Ca2O(SO4) (space group C2/m), 300 K
functional: ML-DFT-r2SCAN
lattice thermal conductivity in 100 nm grains: 1.97 W/(m K)

NaVMo2O8 (space group P-1)
functional: ML-DFT-r2SCAN
electron mass (along c): 14.6 m_e

W4Al11 (space group Pma2)
functional: ML-DFT-r2SCAN
sunlight absorbed by an opaque piece: 51.5 %

ScHf3Al8 (space group P3m1)
functional: ML-DFT-r2SCAN
permittivity at 633 nm (ε2): 28.4

RhMn2F8 (space group C2/m), 300 K
functional: ML-DFT-r2SCAN
tunnelling percent of conductivity: 13.5

Cs2CrSe3 (space group C2/m)
functional: ML-r2SCAN+rVV10
largest atomic moment: 2.18 μB

Mg2PdAl5 (space group I4/mmm)
functional: ML-DFT-r2SCAN
wavelength (dip in reflectance): 571 nm

Li8SiAs2SeN (space group P1)
functional: ML-DFT-r2SCAN
cohesive energy with spin-orbit coupling: 3.19 eV/atom

Ti3Ni12Al (space group P4/mmm)
functional: ML-DFT-r2SCAN
interband ε2 (5 eV): 6.80

Sc3InBi2 (space group P4/mmm)
functional: ML-DFT-r2SCAN
interband ε2 (0.5 eV): 30.1

SrHfTaVSn8 (space group P31m)
functional: ML-DFT-r2SCAN
hydrostatic bulk modulus: 67 GPa

TiIr2Pt (space group P4mm)
functional: ML-DFT-r2SCAN
resistivity times mean free path: 10.6 ×10⁻¹⁶ Ω m²